Approximate values from a learned model for possibly hypothetical materials (not calculations)

Crystal  Symmetry  Case  Theory  Remark  Result
non-crystalline 61.1TiO2·20.8Ta2O5·18.1La2O3  -  -  ML-r2SCAN+rVV10  a learned potential made the glass  bond length (mean) 2.14 Å
Li4SiS4  Pnma  -  ML-r²SCAN  -  vibrational free energy F_vib at T = 100 K 50 meV/atom
SnHgCa2F8  P2/m  -  ML-r2SCAN+SOC  -  r2SCAN+SOC band gap 2.4 eV
Zn3Te2AsPbO12  P-1  temp. 300 K  ML-r²SCAN  -  percent 4-phonon contribution to τ⁻¹ of heat-carrying phonons 16
Sr2Pt4AgAs3  P3m1  -  ML-r²SCAN  -  reflectance trough wavelength 573 nm
Y2Zr9Bi4O27  Im-3  -  ML-r²SCAN  -  cohesion energy calculated with SO coupling 6.5 eV per atom
ZnSe–In0.0625Ga0.9375Sb heterointerface grown on InP(110)  -  -  ML-HSE06+SOC  -  estimated bandgap of the first layer 1.7 eV
ZnAu6Al  Amm2  -  ML-r²SCAN  -  optical dielectric constant (real part, 633 nm) -15